Estimates for ideal, clean interfaces

With ML-r2SCAN+rVV10, we obtain for Ta<sub>2</sub>AlC(0001) on an Ag<sub>2</sub>O<sub>3</sub>(110) substrate (remark: this method failed a lab check: work of separation) an ideal work of separation (W<sub>sep</sub>) of 9.59 J m-2. With ML-r2SCAN+rVV10, we obtain for ScPt(111) on a ZrGeTe<sub>4</sub>(010) substrate (remark: this method failed a lab check: work of separation) an ideal work of separation (W<sub>sep</sub>) of 1.52 J m-2. With ML-r2SCAN+rVV10, we obtain for MgV<sub>2</sub>O<sub>6</sub>(001) on a Ca<sub>4</sub>As<sub>2</sub>O(001) substrate an ideal work of separation (W<sub>sep</sub>) of 1.61 J m-2. With ML-r2SCAN+rVV10, we obtain for TiAlN<sub>2</sub>(110) [rock salt (100)] on a SiC(110) [F-43m] substrate (remark: this method failed a lab check: work of separation) an ideal work of separation (W<sub>sep</sub>) of 2.01 J m-2. Calculations on Cu<sub>3</sub>Sn(001) on a Zr<sub>2</sub>Se(010) substrate with ML-r2SCAN+rVV10 yield an ideal work of separation (W<sub>sep</sub>) of 2.33 J m-2. Calculations on YNi<sub>2</sub>(110) on a ZnO<sub>2</sub>H<sub>2</sub>(001) substrate with ML-r2SCAN+rVV10 (remark: this method failed a lab check: work of separation) yield an ideal work of separation (W<sub>sep</sub>) of 1.99 J m-2. With ML-r2SCAN+rVV10, we obtain for TiIr<sub>3</sub>(110) on a Cu<sub>3</sub>Au(100) substrate an ideal work of separation (W<sub>sep</sub>) of 3.99 J m-2. With ML-r2SCAN+rVV10, we obtain for Pbam Ca2SnO4(010) on Pnnm OsSb2(110) an ideal work of separation (W<sub>sep</sub>) of 1.03 J m-2. With ML-r2SCAN+rVV10, we obtain for Fd-3m LaMg2(110) on R-3m KSmS2(10-14) (remark: this method failed a lab check: work of separation) an ideal work of separation (W<sub>sep</sub>) of 1.05 J m-2. With ML-r2SCAN+rVV10, we obtain for I4/m Ti4O5(100) on I41md NbP(001) an ideal work of separation (W<sub>sep</sub>) of 3.47 J m-2. With ML-r2SCAN+rVV10, we obtain for cubic C(111) on a GaSb(110) substrate an ideal work of separation (W<sub>sep</sub>) of 2.61 J m-2. Calculations on LaSb(100) on a WSe<sub>2</sub>(0001) substrate with ML-r2SCAN+rVV10 (remark: this method failed a lab check: work of separation) yield an ideal work of separation (W<sub>sep</sub>) of 0.37 J m-2. Calculations on Im-3m Nb(110) on I-43d Cu15Si4(110) with ML-r2SCAN+rVV10 yield an ideal work of separation (W<sub>sep</sub>) of 3.88 J m-2. Calculations on Fd-3m NdPt2(100) on P63/mmc Nb2AlC(0001) with ML-r2SCAN+rVV10 yield an ideal work of separation (W<sub>sep</sub>) of 4.17 J m-2. Calculations on RuAl(110) on a SrMg<sub>2</sub>As<sub>2</sub>(10-11) substrate with ML-r2SCAN+rVV10 (remark: this method failed a lab check: work of separation) yield an ideal work of separation (W<sub>sep</sub>) of 1.55 J m-2. Calculations on CuAl(10-1) on a Rh<sub>2</sub>P(100) substrate with ML-r2SCAN+rVV10 yield an ideal work of separation (W<sub>sep</sub>) of 4.93 J m-2. With ML-r2SCAN+rVV10, we obtain for NbPd<sub>3</sub>(001) on a KH(110) substrate (remark: this method failed a lab check: work of separation) an ideal work of separation (W<sub>sep</sub>) of 1.36 J m-2. Calculations on CdTe(110) on a KCl(100) substrate with ML-r2SCAN+rVV10 yield an ideal work of separation (W<sub>sep</sub>) of 0.21 J m-2. With ML-r2SCAN+rVV10, we obtain for Y<sub>2</sub>MoO<sub>6</sub>(100) on a rhombohedral Ga<sub>2</sub>O<sub>3</sub>(10-11) substrate an ideal work of separation (W<sub>sep</sub>) of 1.37 J m-2. Calculations on TiRe(100) on an YAg(111) substrate with ML-r2SCAN+rVV10 yield an ideal work of separation (W<sub>sep</sub>) of 3.69 J m-2. Calculations on a film of CoAl(110) on HfN(110) (rock salt structure) with ML-r2SCAN+rVV10 (remark: this method has passed no lab check, and failed one on pairs that react) yield a separation work of 3.45 J m-2. Calculations on PbTi<sub>3</sub>O<sub>7</sub>(001) on a BaMg<sub>2</sub>As<sub>2</sub>(0001) substrate with ML-r2SCAN+rVV10 yield an ideal work of separation (W<sub>sep</sub>) of 1.07 J m-2. With ML-r2SCAN+rVV10, we obtain for P63/mmc BaAgP(11-20) on R-3m LiCoO2(0001) an ideal work of separation (W<sub>sep</sub>) of 1.25 J m-2. With ML-r2SCAN+rVV10, we obtain for HoHg(100) on a Mg<sub>2</sub>NF(001) substrate (remark: this method failed a lab check: work of separation) an ideal work of separation (W<sub>sep</sub>) of 1.48 J m-2. With ML-r2SCAN+rVV10, we obtain for Pnma NiSi(111) on P63/mmc Er(0001) an ideal work of separation (W<sub>sep</sub>) of 3.85 J m-2. Calculations on Ag(110) on a triclinic HfZrO<sub>4</sub>(001) [baddeleyite (001)] substrate with ML-r2SCAN+rVV10 (remark: this method failed a lab check: work of separation) yield an ideal work of separation (W<sub>sep</sub>) of 0.83 J m-2. Calculations on a film of Hf(0001) on Sr-ended SrZrO<sub>3</sub>(101) (orthorhombic perovskite structure) with ML-r2SCAN+rVV10 (remark: this method failed a lab check: a work of adhesion's change between two substrates) yield a separation work of 1.4 J m-2. Calculations on SrTiO<sub>3</sub>(100) on a DyCl<sub>3</sub>(001) substrate with ML-r2SCAN+rVV10 yield an ideal work of separation (W<sub>sep</sub>) of 0.39 J m-2. With ML-r2SCAN+rVV10, we obtain for Ti<sub>2</sub>O(10-10) on a PtCoO<sub>2</sub>(01-12) substrate an ideal work of separation (W<sub>sep</sub>) of 4.68 J m-2. With ML-r2SCAN+rVV10, we obtain for P6322 Ni3N(10-11) on Pnma SnSe(100) (remark: this method failed a lab check: work of separation) an ideal work of separation (W<sub>sep</sub>) of 2.25 J m-2. With ML-r2SCAN+rVV10, we obtain for Nb<sub>2</sub>Se<sub>9</sub>(010) on a MgO(100) substrate an ideal work of separation (W<sub>sep</sub>) of 0.37 J m-2. With ML-r2SCAN+rVV10, we obtain for Hf(10-11) on a WSi<sub>2</sub>(001) substrate an ideal work of separation (W<sub>sep</sub>) of 4.37 J m-2.